Estimated by a model fitted to DFT

[ML-estimated r²SCAN+rVV10] IrSi(101)/CrO2(110): work of separation per unit area = 1.93 J/m2